ML estimates for possibly hypothetical materials (not calculations):

[ML-r2SCAN with HSE06 band edges] Ge3N4 (space group Fd-3m), interstitial Ge, in the growth that favours it most (remark: further charges may be stable): formation energy (E_F = E_g/2) = 6.23 eV
[ML-HSE06+SOC] MgS/In0.1875Al0.3125Ga0.5As heterojunction grown on InP(001) (remark: this method failed a lab check): valence band lineup (MgS measured from In0.1875Al0.3125Ga0.5As) = -2.18 eV
[ML-r2SCAN+rVV10] amorphous Al56La44 oxynitride with 76% N (remark: a learned potential made the glass): mass density (ρ) = 4.94 g/cm3
[ML-PBE0] Cs5Ba2Ta2O8F3 (space group R-3m): predicted band gap = 5.80 eV
[ML-r²SCAN] (010)-oriented B5C6O4Zr5 surface (space group No. 6): work function φ = 4.08 eV
[ML-r²SCAN] (11-1)-oriented CN4Zr2 surface (space group No. 9): valence band maximum below the vacuum level = 5.58 eV
[ML-r²SCAN] crystalline VN on amorphous SiO2 (remark: a learned potential made the glass): work of separation W_sep without relaxation = 0.75 J/m^2
[ML-r²SCAN] IrW–SiO2 interface (remark: a learned potential made the glass; this method failed a lab check): effective work function (EWF) = 4.45 eV
[ML-r2SCAN+U+rVV10] Cs2NiO4 (space group Pnma), (121) surface: valence band maximum below the vacuum level = 4.73 eV
[an ML model of a dielectric-dependent hybrid+SOC] YScO3/Ba0.5Sr0.5Zr0.5Ge0.5O3 heterojunction grown on KTaO3(001) (remark: this method failed a lab check): valence band lineup (YScO3 measured from Ba0.5Sr0.5Zr0.5Ge0.5O3) = 0.36 eV
[ML-r2SCAN+rVV10] Ta (110) coating on Sc2O3 (110) (remark: this method failed a lab check): interface separation energy = 1.84 J/m^2
[ML-r²SCAN] (100)-oriented BaGe3Ni surface (space group No. 107): work function φ = 3.48 eV
[ML-r2SCAN+rVV10] C14H18O4 (space group No. 4): hole mass = 8.3 m_0
[ML-r²SCAN] Al3Lu3O13Ti2 (space group No. 194): static dielectric constant ε_0 = 20.1
[ML-RPBE] (010)-oriented B4Co4Ti surface (space group No. 71): ΔE_ads(OH) at the RPBE level = -0.53 eV
[ML-r²SCAN] Am3O6Rb2 (space group No. 12) (remark: without LO-TO splitting): ω_max(Γ) = 496 cm^-1